About these data: all values are estimated by a machine-learned model of the named method and are neither calculated nor measured. Some random noise has been added.

In estimated DFT-r2SCAN, the work of adhesion (energy per area to part the interface into relaxed surfaces, leaving the impurity where the energy is lower) associated with Fe(110) on Pd-terminated delafossite-structured PdCoO<sub>2</sub>(0001) with 5.8 atoms/nm² of boron between them (remark: not checked against measurements) is 4.7 J m-2.
Estimated r2SCAN+rVV10 | the Co(0001)/Ti-terminated tetragonal perovskite-structured PbTiO<sub>3</sub>(100) interface after the addition of 0.75 ML of aluminum (remark: this method failed a lab check: a work of adhesion's change between two substrates) | relaxed work of adhesion | 1.3 J m-2
If you need the work of separation for the Ni(111)/rutile-structured RuO<sub>2</sub>(110) interface after the addition of 2.6e14 atoms/cm² of boron (remark: this method has passed no lab check, and failed one on pairs that react), estimated r2SCAN+rVV10 gives 2.3 J m-2.
For the relaxed separation work (lower of the values for leaving the impurity on the film or on the substrate) of the interface between Ru(0001) and BaO-terminated cubic perovskite-structured BaZrO<sub>3</sub>(001) containing 0.35 ML of chromium (remark: not checked against measurements), estimated DFT-r2SCAN yields 1.93 J m-2.
Evaluating the relaxed work of separation (impurity left on the energetically preferred surface) for Ni(111) on rock salt-structured ZrN(110) with 10.1 atoms/nm² of sulfur between them (remark: this method has passed no lab check, and failed one on pairs that react) with estimated r2SCAN+rVV10 gives about 2.15 J m-2.
Checked the estimated r2SCAN+rVV10 separation energy per unit area (after relaxation, impurity kept on the side that minimizes the energy) for CuPd(110) deposited over 7.1 atoms of carbon per square nanometre on rutile-structured IrO<sub>2</sub>(100) (remark: this method has passed no lab check, and failed one on pairs that react) and got 1.9 J m-2.
Next is the TiN(001)/pseudobrookite-structured Ta<sub>3</sub>N<sub>5</sub>(110) junction incorporating oxygen at 1/2 monolayer coverage (remark: not checked against measurements), where estimated DFT-r2SCAN puts the relaxed separation energy per unit area at 0.2 J m-2.
Estimated DFT-r2SCAN | β-YF3-structured YF<sub>3</sub>(001) coated with W(110), with 2/3 ML of carbon at the boundary (remark: not checked against measurements) | work of separation (relaxed separated slabs minus the joined interface, per unit area, with the impurity on its preferred side) | 0.7 J m-2
Method: estimated r2SCAN+rVV10; property: work of separation after relaxation; structure: the Fe(110)/monoclinic tungsten trioxide-structured WO<sub>3</sub>(001) stack with 3.7 atoms/nm² of oxygen between the layers (remark: this method failed a lab check: a work of adhesion's change between two substrates); value: about 1.15 J m-2.
This section concerns ζ-Fe2N-structured V<sub>2</sub>C(111) covered first with 1.1e15 atoms/cm² of hydrogen and then with W(110) (remark: not checked against measurements), whose relaxed separation work (lower of the values for leaving the impurity on the film or on the substrate) in estimated DFT-r2SCAN is 2.8 J m-2.
Here the work of separation after relaxation for CuPd(110) bonded to rock salt-structured VN(001) with an amount of titanium equivalent to 0.17 ML in between (remark: this method has passed no lab check, and failed one on pairs that react) is given by estimated r2SCAN+rVV10 as about 1.7 J m-2.
Estimated DFT-r2SCAN | Pd(111) on rock salt-structured TiN(110) with chlorine impurities at 7.9e14 cm⁻² where the two meet (remark: not checked against measurements) | work of separation after relaxation | 0.3 J m-2
Estimated r2SCAN+rVV10 relaxed separation work (lower of the values for leaving the impurity on the film or on the substrate) for the Ag(001)/anti-rutile-structured Ti<sub>2</sub>N(101) interface after the addition of 4.1 nitrogen atoms per square nanometre (remark: this method has passed no lab check, and failed one on pairs that react): about 2.37 J m-2.
For reference, the estimated DFT-r2SCAN relaxed work of separation (cost per unit area of detaching the film, with the impurity on the more favourable face) for Pt(111)/rock salt-structured VN(001) with oxygen at 0.50 monolayer coverage between film and substrate (remark: not checked against measurements) is 0.1 J m-2.
According to estimated DFT-r2SCAN, the relaxed interfacial work of separation for the V(110)/TiO<sub>2</sub>(100) (rutile type) stack with silicon at 11.1 atoms per nm² between the layers (remark: not checked against measurements) equals about 1.0 J m-2.
